Machine-learning estimates, not calculations

Formula & Space group & System & Theory & Remark & Result \\
\hline
corundum (Al₂O₃) & - & complex formed by zirconium replacing aluminum and tin replacing aluminum & ML-DFT-HSE06 & - & pair binding energy (energy cost of separating the pair) for neutral pair from neutral constituents 2.07 eV \\
anatase TiO₂ & I4₁/amd & complex formed by fluorine in an interstitial position and chromium in an interstitial position & estimated DFT-HSE06 & - & pair binding energy (energy cost of separating the pair) for Fermi energy at the conduction band edge 0.31 eV \\
4H-SiC & P63mc & N on C's site next to interstitial Li & ML-predicted DFT-HSE06 & - & pair binding energy (energy cost of separating the pair) for N_C• + Liᵢ• → (N_C-Liᵢ)•• -0.47 eV \\
monoclinic HfO2 & P21/c & Nb on Hf's site next to interstitial Li & ML-DFT-HSE06 & shallow levels aren't counted & (+1/+2) level relative to the valence band maximum 3.48 eV \\
Si-I & - & complex formed by nickel in an interstitial position and hydrogen in an interstitial position & ML-predicted DFT-HSE06 & - & pair binding energy (energy cost of separating the pair) for neutral pair from neutral constituents 0.45 eV \\
monoclinic Ga₂O₃ & - & complex formed by a gallium self-interstitial and tin replacing gallium & ML-predicted DFT-HSE06 & - & pair binding energy (energy cost of separating the pair) for Sn_Ga• + Gaᵢ• → (Sn_Ga-Gaᵢ)•• -0.23 eV \\
quartz (SiO₂) & P3₂21 & complex formed by copper in an interstitial position and an oxygen monovacancy & surrogate DFT-HSE06 & - & pair binding energy (energy cost of separating the pair) for V_O•• + Cuᵢ• → (V_O-Cuᵢ)••• -1.45 eV \\
m-ZrO₂ & - & complex formed by lanthanum replacing zirconium and carbon replacing zirconium & ML-predicted DFT-HSE06 & shallow levels aren't counted & (+2/+3) level relative to the valence band maximum 0.2 eV \\
wurtzite BeO & P63mc & F on O's site next to S on O's site & surrogate DFT-HSE06 & - & pair binding energy (energy cost of separating the pair) for F_O• + S_O• → (F_O-S_O)•• -0.37 eV \\
fluorite-type CoSi₂ & - & diffusion of silicon-site oxygen via silicon vacancies & surrogate DFT-r2SCAN & - & migration barrier 1.88 eV \\
2H-WSe2 & P63/mmc & Lu on W's site next to Mo on W's site & surrogate DFT-HSE06 & - & pair binding energy (energy cost of separating the pair) for Lu_W× + Mo_W× → (Lu_W-Mo_W)× 0.02 eV \\
diamond-cubic Ge & Fd-3m & complex formed by oxygen in an interstitial position and substitutional oxygen & estimated DFT-HSE06 & - & pair binding energy (energy cost of separating the pair) for Fermi energy at the valence band edge 0.95 eV \\
InGaZnO₄ & P2/m & complex formed by zirconium replacing indium and silicon replacing indium, an ordered alloy & surrogate DFT-HSE06 & - & pair binding energy (energy cost of separating the pair) for neutral pair from neutral constituents -0.06 eV \\
β-Si3N4 & P63/m & Ca on Si's site next to interstitial Be & ML-DFT-HSE06 & shallow levels aren't counted & (-2/0) level relative to the valence band maximum 4.85 eV \\
zinc-blende GaAs & F-43m & complex formed by fluorine in an interstitial position and fluorine replacing arsenic & estimated DFT-HSE06 & - & pair binding energy (energy cost of separating the pair) for neutral pair from neutral constituents 2.15 eV \\
hexagonal La2O3 & P-3m1 & Ga on La's site next to Sc on La's site & ML-predicted DFT-HSE06 & shallow levels aren't counted & (-2/0) level relative to the valence band maximum 4.38 eV \\
CaF2 & Fm-3m & B on Ca's site next to Ti on Ca's site & ML-predicted DFT-HSE06 & - & pair binding energy (energy cost of separating the pair) for B_Ca• + Ti_Ca• → (B_Ca-Ti_Ca)•• 0.35 eV \\
cubic diamond (C) & - & complex formed by substitutional selenium and substitutional arsenic & ML-DFT-HSE06 & - & pair binding energy (energy cost of separating the pair) for neutral pair from neutral constituents 1.46 eV \\
HfZrO4 & Pc & Ag on Hf's site next to Sc on Hf's site, an ordered alloy & estimated DFT-HSE06 & - & pair binding energy (energy cost of separating the pair) for Ag_Hf× + Sc_Hf′ → (Ag_Hf-Sc_Hf)′ 0.56 eV \\